# Surrogate-model predictions for known or invented materials (not simulated directly)

Within ML-r2SCAN+rVV10 with HSE06 band edges, an Al(111) [Fm-3m] contact on ZnSiO3(110) [C2/c] (remark: this method failed a lab check) is found to have an electron barrier of 1.5 eV. Within ML-r2SCAN meta-GGA, YOF (space group Pnma) is found to have a bulk modulus of 135 GPa.